Au(001) in contact with cubic perovskite-type KMgF3(110) / ML-r²SCAN+rVV10 with HSE06 band edges / barrier height Φ_Bn: 4.15 eV
cubic TaO(NO3) in F-43m, (100)-oriented surface / ML-r²SCAN / IP: 7.56 eV
monoclinic V2Fe2B4O11 in P21/c, V/B site exchange, charge: 0 / ML-r²SCAN+U / close anti-site pair energy: 2.07 eV
non-crystalline Ag-As (37 at.% As, balance Ag) / ML-r²SCAN+rVV10 (remark: a learned potential made the glass) / formation energy per atom: 0.21 eV per atom
F-43m BN(110) on R-3m RbLuO2(10-14), fit 3 / ML-r²SCAN+rVV10 with HSE06 band edges / valence-band edge of BN above that of RbLuO2: 0.24 eV
cubic LiAl5S8 (lithium aluminum sulfide) in F-43m / ML-r²SCAN+rVV10 / B_0: 89 GPa
YMg(100) [Pm-3m]/C(111) [Fd-3m] stack / ML-r²SCAN+rVV10 with HSE06 band edges (remark: this method failed a lab check) / barrier height Φ_Bn: 4.03 eV
monoclinic Cu2ZnSiTeSe3 in Cm, rhodium at the copper position / an ML model of the study of a defect (r²SCAN, against HSE06's band edges) (remark: further charges may be stable) / defect formation energy for a midgap Fermi level, minimized over the allowed atomic chemical potentials: 2.45 eV
cubic Ca2Bi2O5 (calcium bismuth oxide) in Pa-3, vacancy on the oxygen sublattice / ML-HSE06 (remark: further charges may be stable) / (0/−) charge transition level above the VBM: 3.52 eV
cubic BiRhSe (bismuth rhodium selenide) in P213, hydrogen interstitial / ML-r²SCAN with HSE06 band edges (remark: further charges may be stable) / (+/0) charge transition level above the VBM: 0.68 eV
TlMgPbSe3 in Cmcm / ML-r²SCAN / predicted band-gap energy: 0.00 eV
tantalum zirconium gallium germanium oxide glass (Zr/(Ta+Zr+Ga+Ge) = 0.19, Ga/(Ta+Zr+Ga+Ge) = 0.13, Ge/(Ta+Zr+Ga+Ge) = 0.13) / ML-r²SCAN+rVV10 (remark: a learned potential made the glass) / elastic modulus: 93 GPa
Zn2Sn2AsP3 in C2, Pt on Sn's site / ML-r²SCAN with HSE06 band edges (remark: further charges may be stable) / (0/−) charge transition level above the VBM: 0.80 eV
WIr3/InAs(110) interface / ML-r²SCAN / interfacial energy per unit area (γ_int): 1.42 J m-2
InCu5Au4 in P4/mmm / ML-r²SCAN / shear modulus μ: 28.7 GPa
tetragonal Zn4SrO4 (zinc strontium oxide) in I4mm, (001)-oriented surface / ML-r²SCAN / E_surf: 0.70 J m-2
S-Te-Sb-Ge glass (30 at.% Te, 24 at.% Sb and 9 at.% Ge, balance S) / ML-r²SCAN+rVV10 (remark: a learned potential made the glass) / formation energy per atom: -0.11 eV per atom
I4/mmm Sr2ZnN2(001) on P-3m1 La2O3(0001) / ML-r²SCAN+rVV10 with HSE06 band edges / valence-band edge of Sr2ZnN2 above that of La2O3: 2.57 eV
P63/mmc Hf2S(0001) on P63/mmc MnTe(10-10) / ML-r²SCAN+rVV10 with HSE06 band edges (remark: this method failed a lab check) / barrier height Φ_Bn: 0.77 eV
rhombohedral BeW6O12 (beryllium tungsten oxide) in R-3 / ML-r²SCAN / isotropic average of the lattice thermal conductivity tensor at 300 K without isotopic disorder (phonon Boltzmann equation, r2SCAN meta-GGA): 16.6 W m-1 K-1
amorphous SiO2/HfO2 stack with an oxide layer whose cations are 75% tantalum and 25% lanthanum / ML-r²SCAN (remark: a learned potential made the glass; this method failed a lab check; the HfO2 is largely crystalline) / gate threshold voltage shift: -0.264 V
Ti4Ag3Os2 in C2/m / ML-r²SCAN+rVV10 / B_0: 159 GPa
PbZrO3(100) [Pbam]/TiS2(0001) [P-3m1] junction / ML-r²SCAN+rVV10 with HSE06 band edges / valence-band edge of PbZrO3 above that of TiS2: -0.25 eV
K2Rb3Ru5O20 in P1 / ML-r²SCAN / formation enthalpy: -1.18 eV per atom